Machine-learning estimates, not calculations

At the estimated HSE level, the (B_Hf–P_O) defect complex in ordered Hf0.5Zr0.5O2 [#7] (ordered alloy) (remark: shallow levels aren't counted) shows a transition level ε(+6/+4) measured from the VBM of 1.45 eV.

At the ML-predicted HSE level, the (V_Hf–V_Hf) defect complex in ferroelectric orthorhombic HfO2 (remark: shallow levels aren't counted) shows a transition level ε(-4/-8) measured from the VBM of 2.57 eV.

At the surrogate HSE level, the (F_C–Ga_C) defect complex in 4H-SiC (remark: shallow levels aren't counted) shows a transition level ε(+1/0) measured from the VBM of 1.38 eV.

At the ML-HSE level, the (K_Si–Mn_i) defect complex in diamond cubic Si [#227] (remark: shallow levels aren't counted) shows an acceptor ionization energy (0/-1) of 1.03 eV.